Rough figures, taken from calculations and perturbed at random.

The approximate r2SCAN data give the upper-bound estimate of the three-dimensional migration energy barrier for diffusion of interstitial calcium in orthorhombic yttrium fluoride (q = +2) as 2.44 eV.
Based on approximate r2SCAN, the upper-bound estimate of the three-dimensional migration energy barrier for diffusion of interstitial chlorine in tetragonal zirconium dioxide (q = -1) (remark: The r2SCAN search in the smaller supercell gave a path whose top lies 0.7 eV above this path's highest saddle in that same cell; With this defect the whole of the smaller supercell can distort from the tetragonal structure, and fall in r2SCAN by 1.8 eV; The lowest form's or the saddle's largest moves, in the smaller cell and then in HSE06, add up to over 0.8 Å, so HSE06's value is less sure) is estimated at about 1.91 eV.
Using approximate r2SCAN, we find that the upper-bound estimate of the three-dimensional migration energy barrier for diffusion of interstitial gallium in rutile titanium dioxide (q = +3) is about 1.4 eV.
Within the approximate r2SCAN approximation, the upper-bound estimate of the three-dimensional migration energy barrier for diffusion of interstitial cobalt in zircon-type ZrSiO₄ (q = +1, unpaired electrons: 2) (remark: By the program's test, r2SCAN's top is a crossing of two electronic states, and not a smooth saddle) takes the value 2.36 eV.
We consider diffusion of interstitial zirconium in rutile tin dioxide (q = +4), for which the approximate r2SCAN upper-bound estimate of the three-dimensional migration energy barrier is about 2.6 eV.
For Ar migration by the interstitial mechanism in AlN (P63mc, wurtzite, charge 0) (remark: r2SCAN's barrier changed by +0.46 eV from the smaller supercell to the larger, so it may not be converged in the cell's size), the upper-bound estimate of the three-dimensional migration energy barrier at the approximate r2SCAN level of theory is about 2.88 eV.
System: diffusion of the As_N-Vac_N complex in β-silicon nitride (q = +1); functional: approximate r2SCAN; upper-bound estimate of the three-dimensional migration energy barrier: about 5.7 eV.
We consider diffusion of interstitial palladium in wurtzite zinc oxide (q = +1, unpaired electrons: 1), for which the approximate r2SCAN upper-bound estimate of the three-dimensional migration energy barrier is about 0.94 eV.
Method: approximate r2SCAN; property: (0 1 0) in-plane migration barrier (upper bound); structure: diffusion of interstitial sulfur in ordered ferroelectric Hf₀.₅Zr₀.₅O₂ (q = +2); value: about 1.19 eV.
In the case of diffusion of interstitial phosphorus in wurtzite zinc oxide (q = +3) (remark: In r2SCAN a form with the displaced host atom further from the guest, or the host further rearranged, lies up to 0.3 eV below the lowest compact form; At the lowest form or the saddle a carrier is only weakly bound, and spreads over much of the supercell), the upper-bound estimate of the three-dimensional migration energy barrier from approximate r2SCAN is 1.7 eV.
Turning to diffusion of interstitial iron in monoclinic zirconium dioxide (q = 0, unpaired electrons: 2), the approximate r2SCAN upper-bound estimate of the three-dimensional migration energy barrier amounts to 2.7 eV.
When diffusion of interstitial fluorine in bulk 2H-molybdenum disulphide (q = -1) (remark: r2SCAN's barrier changed by -0.11 eV from the smaller supercell to the larger, so it may not be converged in the cell's size) is treated with approximate r2SCAN, the upper-bound estimate of the three-dimensional migration energy barrier is 3.6 eV.
Evaluating the upper-bound estimate of the three-dimensional migration energy barrier for diffusion of interstitial phosphorus in zircon-type ZrSiO₄ (q = +5) (remark: r2SCAN's barrier changed by -0.30 eV from the smaller supercell to the larger, so it may not be converged in the cell's size; In r2SCAN a form with the displaced host atom further from the guest, or the host further rearranged, lies up to 0.6 eV below the lowest compact form) with approximate r2SCAN gives about 1.92 eV.
Applied to diffusion of interstitial silver in rhombohedral lithium tantalate (q = +2, unpaired electrons: 1), approximate r2SCAN gives the upper-bound estimate of the three-dimensional migration energy barrier as about 1.78 eV.
Based on approximate r2SCAN, the (0 0 1) in-plane migration barrier (upper bound) for diffusion of interstitial hydrogen in β-gallium(III) oxide (q = +1) is estimated at 1.2 eV.
Modelling diffusion of interstitial manganese in polar orthorhombic hafnia (q = +3, unpaired electrons: 4) (remark: r2SCAN's barrier changed by +0.44 eV from the smaller supercell to the larger, so it may not be converged in the cell's size) with approximate r2SCAN, one finds that the (0 1 0) in-plane migration barrier (upper bound) is 2.6 eV.
